Ba0.5Pb0.5Sn0.5Ti0.5O3/SrZrO3 heterostructure, (001) orientation, at the in-plane lattice constant of LaGaO3 by an ML model of a dielectric-dependent hybrid + SOC (remark: this method failed a lab check) -> conduction-band edge of SrZrO3 above that of Ba0.5Pb0.5Sn0.5Ti0.5O3 1.14 eV
KNbO3/BaZrO3 on SrTiO3(001) by an ML model of a dielectric-dependent hybrid + SOC (remark: this method failed a lab check) -> conduction-band edge of BaZrO3 above that of KNbO3 2.10 eV
LaxBi1−xLuO3 (x = 0.5)/SrSnO3 heterostructure, (001) orientation, at the in-plane lattice constant of SrTiO3 by an ML model of a dielectric-dependent hybrid + SOC (remark: this method failed a lab check) -> conduction-band edge of SrSnO3 above that of La0.5Bi0.5LuO3 -1.05 eV
SrxPb1−xHfO3 (x = 0.5)/BaxPb1−xHfO3 (x = 0.5) heterostructure, (001) orientation, at the in-plane lattice constant of PbSnO3 by an ML model of a dielectric-dependent hybrid + SOC (remark: this method failed a lab check) -> conduction-band edge of Ba0.5Pb0.5HfO3 above that of Sr0.5Pb0.5HfO3 -0.32 eV
PbHfO3/BaxSr1−xHfO3 (x = 0.5) heterostructure, (001) orientation, at the in-plane lattice constant of SrZrO3 by an ML model of a dielectric-dependent hybrid + SOC (remark: this method failed a lab check) -> conduction-band edge of Ba0.5Sr0.5HfO3 above that of PbHfO3 1.47 eV
LaScO3/BaTiO3 on BaTiO3(001) by an ML model of a dielectric-dependent hybrid + SOC (remark: this method failed a lab check) -> conduction-band edge of BaTiO3 above that of LaScO3 -2.79 eV
KxNa1−xNbO3 (x = 0.5)/SrGeO3 heterostructure, (001) orientation, at the in-plane lattice constant of SrTiO3 by an ML model of a dielectric-dependent hybrid + SOC (remark: this method failed a lab check) -> conduction-band edge of SrGeO3 above that of K0.5Na0.5NbO3 -0.81 eV
β-AlGaO3/β-Al0.75In0.5Ga0.75O3 heterostructure, (−201) orientation, at the in-plane lattice constant of β-Ga2O3 by an ML model of a dielectric-dependent hybrid + SOC (remark: this method failed a lab check) -> conduction-band edge of β-Al0.75In0.5Ga0.75O3 above that of β-AlGaO3 -0.64 eV
β-(AlxGa1−x)2O3 (x = 0.25)/β-Al0.25In0.25Ga1.5O3 heterostructure, (−201) orientation, at the in-plane lattice constant of β-Al0.75In0.5Ga0.75O3 by an ML model of a dielectric-dependent hybrid + SOC (remark: this method failed a lab check) -> conduction-band edge of β-Al0.25In0.25Ga1.5O3 above that of β-Al0.5Ga1.5O3 -0.16 eV
LaScO3/BaHfxTi1−xO3 (x = 0.25) heterostructure, (001) orientation, at the in-plane lattice constant of BaZrO3 by an ML model of a dielectric-dependent hybrid + SOC (remark: this method failed a lab check) -> conduction-band edge of BaHf0.25Ti0.75O3 above that of LaScO3 -2.55 eV
K0.5Ag0.5NbO3/LaSc0.75Y0.25O3 on KTa0.75Sb0.25O3(001) by an ML model of a dielectric-dependent hybrid + SOC (remark: this method failed a lab check) -> conduction-band edge of LaSc0.75Y0.25O3 above that of K0.5Ag0.5NbO3 3.29 eV
KxAg1−xNbO3 (x = 0.5)/Ba0.5Sr0.5Zr0.25Ti0.75O3 heterostructure, (001) orientation, at the in-plane lattice constant of K0.5Ag0.5NbO3 by an ML model of a dielectric-dependent hybrid + SOC (remark: this method failed a lab check) -> conduction-band edge of Ba0.5Sr0.5Zr0.25Ti0.75O3 above that of K0.5Ag0.5NbO3 0.53 eV
PbSnO3/NaSbO3 heterostructure, (001) orientation, at the in-plane lattice constant of BiSc0.75In0.25O3 by an ML model of a dielectric-dependent hybrid + SOC (remark: this method failed a lab check) -> conduction-band edge of NaSbO3 above that of PbSnO3 -1.47 eV
Ba0.5Sr0.5Hf0.75Ti0.25O3/KTaO3 heterostructure, (001) orientation, at the in-plane lattice constant of PrScO3 by an ML model of a dielectric-dependent hybrid + SOC (remark: this method failed a lab check) -> conduction-band edge of KTaO3 above that of Ba0.5Sr0.5Hf0.75Ti0.25O3 -0.83 eV
LaAlxSc1−xO3 (x = 0.75)/PbTiO3 heterostructure, (001) orientation, at the in-plane lattice constant of LSAT by an ML model of a dielectric-dependent hybrid + SOC (remark: this method failed a lab check) -> conduction-band edge of PbTiO3 above that of LaAl0.75Sc0.25O3 -2.45 eV
LaxY1−xScO3 (x = 0.5)/KTaxNb1−xO3 (x = 0.75) heterostructure, (001) orientation, at the in-plane lattice constant of Ca0.5Pb0.5Zr0.5Ge0.5O3 by an ML model of a dielectric-dependent hybrid + SOC (remark: this method failed a lab check) -> conduction-band edge of KTa0.75Nb0.25O3 above that of La0.5Y0.5ScO3 -2.93 eV
BaHfxTi1−xO3 (x = 0.25)/BaSnO3 heterostructure, (001) orientation, at the in-plane lattice constant of KTaO3 by an ML model of a dielectric-dependent hybrid + SOC (remark: this method failed a lab check) -> conduction-band edge of BaSnO3 above that of BaHf0.25Ti0.75O3 -0.35 eV
BaTiO3/NaSbO3 heterostructure, (001) orientation, at the in-plane lattice constant of SrTiO3 by an ML model of a dielectric-dependent hybrid + SOC (remark: this method failed a lab check) -> conduction-band edge of NaSbO3 above that of BaTiO3 -1.00 eV
β-AlxIn1−xGaO3 (x = 0.5)/β-(AlxIn1−x)2O3 (x = 0.75) heterostructure, (001) orientation, at the in-plane lattice constant of β-Ga2O3 by an ML model of a dielectric-dependent hybrid + SOC (remark: this method failed a lab check) -> conduction-band edge of β-Al1.5In0.5O3 above that of β-Al0.5In0.5GaO3 0.84 eV
KTaO3/NaTaxSb1−xO3 (x = 0.5) heterostructure, (001) orientation, at the in-plane lattice constant of Ba0.5Sr0.5TiO3 by an ML model of a dielectric-dependent hybrid + SOC (remark: this method failed a lab check) -> conduction-band edge of NaTa0.5Sb0.5O3 above that of KTaO3 0.89 eV
BaZrO3/SrxPb1−xHfO3 (x = 0.5) heterostructure, (001) orientation, at the in-plane lattice constant of BiSc0.75In0.25O3 by an ML model of a dielectric-dependent hybrid + SOC (remark: this method failed a lab check) -> conduction-band edge of Sr0.5Pb0.5HfO3 above that of BaZrO3 0.10 eV
PbSnO3/KNbO3 heterostructure, (001) orientation, at the in-plane lattice constant of LaScO3 by an ML model of a dielectric-dependent hybrid + SOC (remark: this method failed a lab check) -> conduction-band edge of KNbO3 above that of PbSnO3 -0.58 eV
CaxPb1−xSnO3 (x = 0.5)/CaSnO3 heterostructure, (001) orientation, at the in-plane lattice constant of SmScO3 by an ML model of a dielectric-dependent hybrid + SOC (remark: this method failed a lab check) -> conduction-band edge of CaSnO3 above that of Ca0.5Pb0.5SnO3 -0.07 eV
β-Al0.5Ga1.5O3/β-Al1.25Ga0.75O3 on β-Al0.75Ga1.25O3(010) by an ML model of a dielectric-dependent hybrid + SOC (remark: this method failed a lab check) -> conduction-band edge of β-Al1.25Ga0.75O3 above that of β-Al0.5Ga1.5O3 0.85 eV